Task: estimate the ML-r2SCAN result for Ti₂PdB in R3m.
Answer: lowest plasmon frequency 13.6 eV

Q: What does ML-r2SCAN give for RuRh5In2 in P3?
A: The lowest plasmon frequency is 17.1 eV.

Task: estimate the ML-r2SCAN result for PrIn₂SiC in Cmcm.
Answer: lowest plasmon frequency 13.6 eV

Q: What does ML-r2SCAN give for Ti₂TaBi in F-43m?
A: The lowest plasmon frequency is 17.5 eV.

Task: estimate the ML-r2SCAN result for Sc₄Zn₂₄Mo₃Rh₉ in C2/m.
Answer: lowest plasmon frequency 14.3 eV

Task: estimate the ML-r2SCAN result for CaRu₃B₂ in P6/mmm.
Answer: lowest plasmon frequency 13.1 eV

Task: estimate the ML-r2SCAN result for Sr₂PdAg₃Bi₄ in P-4m2.
Answer: lowest plasmon frequency 10.9 eV

Q: What does ML-r2SCAN give for CaGaRu in Imma?
A: The lowest plasmon frequency is 13.4 eV.

Q: What does ML-r2SCAN give for Ba₂CuSi in P2₁/m?
A: The lowest plasmon frequency is 9.2 eV.

Task: estimate the ML-r2SCAN result for Mg₂S in P-3m1.
Answer: lowest plasmon frequency 5.3 eV

Task: estimate the ML-r2SCAN result for Y2NiAu3Mn4 in P-4m2.
Answer: lowest plasmon frequency 12.0 eV

Task: estimate the ML-r2SCAN result for Zr9Zn18InNi in P4/mmm.
Answer: lowest plasmon frequency 14.6 eV

Q: What does ML-r2SCAN give for Hf₂Ni₂Au in P4/mbm?
A: The lowest plasmon frequency is 14.5 eV.

Task: estimate the ML-r2SCAN result for ZrPd₆Ga in P4/mmm.
Answer: lowest plasmon frequency 10.6 eV

Q: What does ML-r2SCAN give for GeSc6S5 in C2/m?
A: The lowest plasmon frequency is 18.2 eV.

Task: estimate the ML-r2SCAN result for Cu5PdSe4 in P-4.
Answer: lowest plasmon frequency 17.2 eV

Q: What does ML-r2SCAN give for LaIrGa₆ in P4/mmm?
A: The lowest plasmon frequency is 14.2 eV.

Q: What does ML-r2SCAN give for Ca2Ni3AlGe4 in R3?
A: The lowest plasmon frequency is 15.4 eV.

Task: estimate the ML-r2SCAN result for YRh₆SiSb₃ in P-6m2.
Answer: lowest plasmon frequency 19.0 eV

Q: What does ML-r²SCAN+rVV10 give for Sc₂SnTe₅ in P-1?
A: The lowest plasmon frequency is 15.6 eV.

Task: estimate the ML-r2SCAN result for LaIr₃Si in P6₃/mmc.
Answer: lowest plasmon frequency 14.8 eV

Q: What does ML-r2SCAN give for Sc4Cu3Ga in Pmmm?
A: The lowest plasmon frequency is 13.3 eV.

Q: What does ML-r2SCAN give for Ti₃VFe₄Sb₄ in P-3m1?
A: The lowest plasmon frequency is 18.3 eV.

Q: What does ML-r2SCAN give for Y2FeCuGe4 in Amm2?
A: The lowest plasmon frequency is 16.0 eV.